Neural-network predictions for real and hypothetical materials

Task: estimate the ML-r2SCAN meta-GGA result for hexagonal YbMg2Rh9 intermetallic (space group P6_3/mmc, hexagonal).
Answer: predicted bandgap 0.0 eV